| compound | symmetry | functional | result |
|---|---|---|---|
| lead yttrium aluminum oxide Pb2YAl3O8 | No. 224 | ML-r2SCAN shifted to the HSE06 gap | absorption threshold for vertical transitions at α = 10 μm⁻¹ 4.91 eV |
| Gd3Zn2Mo4Pd3O23 | Pnma | ML-DFT-r2SCAN | minimum lattice thermal conductivity 0.97 W m⁻¹ K⁻¹ |